Calculated results with some random noise added

lanthanum oxide (La₂O₃) in P3̄m1, no. 164, migration of the Pt interstitial, hexagonal, neutral charge state
functional: approximate r2SCAN
migration barrier in the (0 0 1) plane: 0.97 eV